Estimates, from a fitted model

For each compound: ML-estimated electron work function [eV]; ML-estimated formation enthalpy [eV/atom]; ML-estimated Debye temperature θ_D [K]
PdNiO<sub>2</sub> = 5.28 -0.98 400
ZnYb<sub>2</sub>S<sub>4</sub> = 4.62 -1.81 260
Sn<sub>2</sub>AsO<sub>1.23</sub>Se<sub>0.77</sub>I<sub>3</sub> (Cmcm) = 4.89 -0.68 140
CeSi<sub>6</sub> = 4.22 -0.26 450
GeH<sub>5</sub>CI<sub>3</sub>N<sub>2</sub> = 4.93 -0.29 160
MoC (molybdenum monocarbide) (Fm-3m) = 4.92 -0.15 680
Al<sub>3</sub>Sn = 4.25 0.00 300
GdSn<sub>1.47</sub>Ge<sub>0.53</sub> = 3.98 -0.69 230